Estimated by a model fitted to DFT

ML-predicted HSE run on monoclinic zirconium oxide [P21/c, no. 14], antimony–yttrium complex (Sb_Zr–Y_Zr) (remark: shallow levels aren't counted) finished: transition level below conduction band (+1/0) = 4.8 eV